Properties predicted by machine learning (not simulated directly)

ML-r²SCAN with HSE06's shift predicts that non-crystalline Al0.63Si0.37O1.289N0.264 (remark: a learned potential made the glass; this method failed a lab check) has an estimated Tauc gap of 5.52 eV.